Rough figures, taken from calculations and perturbed at random.

Question: For a Σ5(310) GB in Co with interstitial C at site 1, what is the segregation energy normalized by the number of defects in approximate r2SCAN (Ansatz, relaxing)? Answer: about -0.83 eV.
For the W Σ17(530) grain boundary (structure II) co-doped with interstitial B (site 1) and interstitial C (site 2), the segregation energy normalized by the number of defects expected from approximate r2SCAN (Ansatz, relaxing) is -3.62 eV.
Modelling a Σ5(310) GB in W with interstitial C at site 1 with approximate r2SCAN (Ansatz, on a learned potential's structure, mesh ang: 24), one finds that the segregation energy normalized by the number of defects is -3.13 eV.
The segregation energy normalized by the number of defects for a Σ11(113) grain boundary in Cu with S for its tight atom, according to approximate r2SCAN (VASP, on a learned potential's structure, coarse mesh), is about -0.30 eV.
For the O-doped Mo Σ13(510) GB (interstitial site 1), the approximate r2SCAN (Ansatz, on a learned potential's structure, mesh ang: 32) segregation energy normalized by the number of defects is about -2.17 eV.
As for a Σ3(111) boundary in copper containing an interstitial silicon impurity at site 1, the segregation energy normalized by the number of defects with approximate r2SCAN (Ansatz, relaxing) comes out at about 1.05 eV.
Entry for the S-decorated Ru (11-23) grain boundary (interstitial sites 2 and 3 occupied): approximate r²SCAN segregation energy normalized by the number of defects = about -2.5 eV.
As for a Σ9(114) CSL boundary in Cu with C inserted interstitially at site 1, the segregation energy normalized by the number of defects with approximate r²SCAN comes out at -0.18 eV.
Result for a Σ7 (123) boundary in tungsten with hydrogen occupying interstitial position 2, approximate r²SCAN level, segregation energy normalized by the number of defects: about -0.85 eV.
